Formula & Space group & System & Functional & Remark & Result \\
\hline
rhombohedral HfPtS$_{4}$ & R$\bar{3}$m & - & ML-r2SCAN+rVV10 & - & shear modulus 24.8 GPa \\
CuAu-type BiNa (113) & - & - & ML-r2SCAN+rVV10 & - & vacuum work function 3.35 eV \\
Cd2AlSbCl4 & I41/a & (001) surface, from the bulk band edges & ML-r2SCAN+rVV10 & - & E$_{vac}$ − E$_{VBM}$ 6.40 eV \\
Li7Tm7GaSi7O29 & C2/m & at 300 K & ML-r2SCAN+U & - & isotopically pure κ$_{ph}$ 3.5 W/(m K) \\
interface of β-Al$_{0.75}$In$_{0.25}$GaO$_{3}$ with β-AlGaO$_{3}$ on a (001) β-AlGaO$_{3}$ substrate & - & - & an ML model of a dielectric-dependent hybrid with spin–orbit coupling & this method failed a lab check & VBM of β-Al$_{0.75}$In$_{0.25}$GaO$_{3}$ relative to β-AlGaO$_{3}$ 0.15 eV \\
orthorhombic CdSr$_{2}$Se$_{6}$O$_{15}$ & Pbcn & - & ML-r2SCAN+rVV10 & - & hole effective mass 4.4 m_e \\
bilayer HfNI & - & - & ML-r2SCAN+rVV10 & this method failed a lab check & work of adhesion 0.277 J m-2 \\
NiAs$_{2}$ deposited on AlSb(110) & - & - & ML-r2SCAN meta-GGA & - & interfacial energy 0.77 J m-2 \\